orthorhombic PrNiGa in Pnma, orthorhombic / ML-r²SCAN (remark: 4f moments left out) / net magnetization 0.017 T
cubic Na6CdF8 in Fm-3m, cubic / ML-r²SCAN / modulus of elasticity in tension 66 GPa
monoclinic Rb3La2YS6 in C2/m, monoclinic / ML-r²SCAN+rVV10 / binding energy per atom relative to free atoms (SOC included) 4.98 eV atom⁻¹
cubic CoSc2O4 in Fd-3m, cubic, calculated at 300 K / ML-r²SCAN+U / heat-capacity-weighted anharmonic phonon linewidth as a percentage of frequency 1.42
tetragonal Zn2OS in I-42d, tetragonal, F_{S}, in the growth limit that most favours this defect / ML-r²SCAN with HSE06 band edges (remark: further charges may be stable) / ΔE_f(q = +1) with the Fermi energy at the VBM -1.49 eV
rhombohedral Rh3In2Sn2 in R-3m, rhombohedral / ML-r²SCAN / maximum Drude plasma frequency 5.05 eV
tetragonal HfCo4Zn8 in I4/mmm, tetragonal / ML-r²SCAN / absorption cross section per particle volume (C_abs/V) for a small sphere immersed in water, 400 to 700 nm 15.7 μm²/μm³
orthorhombic RhSnGa in Pnma, orthorhombic / ML-r²SCAN / 33 component of the elastic stiffness tensor in Voigt notation 177 GPa
trigonal Sr3SnN in P321, trigonal / ML-r²SCAN+rVV10 / imaginary part of the dielectric constant due to interband transitions at 5 eV 4.92
Y6InZn in P4/mmm / ML-r²SCAN / optical reflectivity R at 450 nm 42.3 %
monoclinic Hf2PdSi2 in C2/m, monoclinic / ML-r²SCAN / cohesion energy 6.11 eV atom⁻¹
tetragonal Cs2BiS8 in I4_1/acd, tetragonal / ML-r²SCAN+rVV10 / c-axis hole effective mass 3.8 m0
monoclinic La3FeSn3 in C2/m, monoclinic / ML-r²SCAN / optical reflectivity R at 633 nm 46.8 %
tetragonal ScRhInAg4 in P4/mmm, tetragonal / ML-r²SCAN / Poisson's ratio ν 0.359
YGa4Ge3B in P-62m / ML-r²SCAN / 11 component of the elastic stiffness tensor in Voigt notation 143 GPa
monoclinic TiCuSe in Cm, monoclinic / ML-r²SCAN+rVV10 / maximum Drude plasma frequency 1.76 eV
monoclinic SnSc6Se3S2 in C2/m, monoclinic / ML-r²SCAN / imaginary part of the dielectric constant due to interband transitions at 0.5 eV 51
monoclinic K6CuF8 in C2/m, monoclinic / ML-r²SCAN / band-gap shift per unit pressure -21 meV/GPa
rhombohedral AuOBr in R-3, rhombohedral / ML-r²SCAN / maximum phonon gap 165 cm-1
(010) orthorhombic La13AlZnSn14 surface in Immm, orthorhombic / ML-r²SCAN / direction-averaged surface stress (tensile positive) 0.72 N/m
monoclinic Tb2Th3Cu5Pt4Rh6 in P2/m, monoclinic / ML-r²SCAN+rVV10 / mean atomic volume 17.1 A^3/atom
triclinic Al5ZnB2P3S7 in P-1, triclinic / ML-r²SCAN / ν of the strongest IR band 710 cm-1
tetragonal VIr2Mo in P4/mmm, tetragonal / ML-r²SCAN / optical reflectivity R at 633 nm 61.2 %
monoclinic La3Pd2Mn3 in C2/m, monoclinic, neutral V_{Mn} / ML-r²SCAN / ΔM_tot per vacancy 3.490 μ_B
CaP2 in P21/c / ML-r²SCAN shifted to the HSE06 gap / estimated absorption edge offset above E_g 0.356 eV
film of Sn(100) on polar orthorhombic hafnia-type ZrO2(110) / ML-r²SCAN+rVV10 (remark: this method failed a lab check) / work of adhesion (capped at twice the metal surface energy) 0.84 J/m2
F-43m InSb(110) on F-43m BeS(110) / ML-r²SCAN+rVV10 with HSE06 band edges / CBO (film − the substrate) -1.66 eV
trigonal MnCo3Se8 in P3, trigonal / ML-r²SCAN+rVV10 / vibrational free energy at 298 K -16 meV per atom
rhombohedral Ca2ZrSnO6 in R3, rhombohedral / ML-HSE06 / optical anisotropy Δn 0.020
In0.25Ga0.75Sb/Al0.1875Ga0.8125Sb heterostructure on InAs(001) / ML-HSE06 + spin-orbit coupling / estimated energy gap of the first layer 0.404 eV
PdS in P42/mmc, Sm replacing Pd / ML-HSE06 (remark: further charges may be stable; 4f levels left out) / (0/−1) charge transition level below the CBM 0.01 eV
hexagonal Nb2TlBe in P6_3/mmc, hexagonal / ML-r²SCAN / 13 component of the elastic stiffness tensor in Voigt notation 93 GPa